A fitted model's guesses for possibly hypothetical materials (not simulated directly)

When Bi5Nb3Ti30Hf2 (P-3m1, No. 164) is calculated with an ML model of the bands' velocities (r2SCAN, with PBEsol's spin-orbit correction), the r2SCAN plasma frequency is 1.53 eV.

We ran ML-DFT-r2SCAN on Nb3FeB7 (Cmcm) and found that its unscreened plasma frequency is 3.38 eV.

We ran ML-r2SCAN+rVV10 on Bi4CuRh2 (Cmcm, No. 63) and found that its unscreened plasma frequency is 3.35 eV.

When Cd3Sn (Pm-3m) is calculated with ML-DFT-r2SCAN, the unscreened plasma frequency is 9.18 eV.

When PbPt8Ag10Ce12Sr2 (Pnnm, No. 58) is calculated with ML-DFT-r2SCAN, the unscreened plasma frequency is 1.81 eV.

When In3Cu2Nb6 (I4/mmm, No. 139) is calculated with ML-DFT-r2SCAN, the unscreened plasma frequency is 3.65 eV.

We ran ML-DFT-r2SCAN on In9Co2Ca (P6/mmm, No. 191) and found that its unscreened plasma frequency is 2.97 eV.

When Sc7LiB8O4 (I4/mmm, No. 139) is calculated with ML-DFT-r2SCAN, the unscreened plasma frequency is 2.94 eV.

When Ni4ZrB4 (P42/nmc, No. 137) is calculated with ML-DFT-r2SCAN, the unscreened plasma frequency is 3.98 eV.

We ran ML-DFT-r2SCAN on Sr4Ga4CuPd2 (P-6m2) and found that its unscreened plasma frequency is 3.63 eV.

When Sr3In4Ga2 (C2/m) is calculated with ML-DFT-r2SCAN, the unscreened plasma frequency is 2.80 eV.

When Ag8In3 (C2/m, No. 12) is calculated with ML-DFT-r2SCAN, the unscreened plasma frequency is 7.40 eV.